ML estimates for materials that may not exist (not first-principles results)

Calculations on S on Sc's site in Rb2Sc2SnS6 (space group C2/m) (in the growth that favours it most) with ML-r2SCAN+rVV10 with HSE06 band edges (remark: further charges may be stable) yield a formation energy with Fermi level in mid gap of 1.87 eV.